Estimates, from a fitted model

# ML-estimated bulk modulus B [GPa]; ML-estimated Debye temperature [K]
TaNbV | 193 274
Fe3P0.35S0.65 (space group I-4) | 147 350
RbHg$_2$Cl$_5$ | 15.5 125
Ba$_2$In(CoO$_2$)$_4$ | 102 334
Zn$_2$Te | 40.8 202
Zn0.594Fe0.006Cd0.38Mn0.02CO3 | 115 451
CsCa$_2$B$_2$H$_{11}$ | 24.4 342
PrY | 35.5 179
ZrSi$_{0.97}$Ge$_{0.03}$S | 140 533
Mg$_{0.215}$Cr$_{0.7239}$Nb$_{0.0381}$O | 153 581
monoclinic CuRe$_{1.6}$Cl$_{0.4}$O$_8$ (space group No. 12) | 24.1 210
Pt$_2$WO$_5$ | 161 309
PbFeO$_2$I | 45.0 181
SrAl$_{1.8}$N$_{0.2}$C$_2$ | 116 591
AgAuS$_4$ | 36.3 207
SiAg$_9$BiTe$_8$ | 36.9 136
CaBr | 28.4 220
CoGaZn | 127 370
BaCu$_2$F$_{12}$ | 18.6 212
S0.99Te0.01 | 9.2 183
Fe$_{0.06}$Ir$_{0.94}$ | 338 395
P$_4$H$_4$BrNO$_6$ | 18.3 275
TlZnF3 (space group Pnma) | 72 288
Eu$_3$Ho$_2$Zr$_2$Se$_{10}$ | 59 221
CCaO$_5$Sn | 92 443
TlCoO3 | 174 332
POBr | 11.0 170
NbGeSe | 94 337
MgGa$_{1.8}$Al$_{0.2}$H$_8$ | 13.8 304
SrCd$_4$Ni$_2$ | 66 234
CaSr4O5 (space group C2/m) | 97 444
PtFe4As12 | 141 427